Machine-learning estimates, not calculations

Compound	Functional	Remark	Work of separation [J/m²]
C2/m BaBiO3(10-1) on C2/m SrBi2O4(100)	surrogate r2SCAN+rVV10	-	0.5
ErSb (100) on ZnTe (100)	surrogate r2SCAN+rVV10	this method failed a lab check: work of separation	0.9
HfC (100) on Cr3C (001)	surrogate r2SCAN+rVV10	-	4
Pm-3m LaPd3(111) on P-3m1 Ba5Nb4O15(0001)	surrogate r2SCAN+rVV10	this method failed a lab check: work of separation	1.6
BaMg2P2 (0001) on BaMg2Sb2 (0001)	surrogate r2SCAN+rVV10	-	0.9
AgI (110) on LaInO3 (100)	surrogate r2SCAN+rVV10	-	0.5
Ca4Sb2O (001) on BAsO4 (100)	surrogate r2SCAN+rVV10	-	0.6
PaAs (100) on InSe (0001) (P63/mmc)	surrogate r2SCAN+rVV10	this method failed a lab check: work of separation	0.6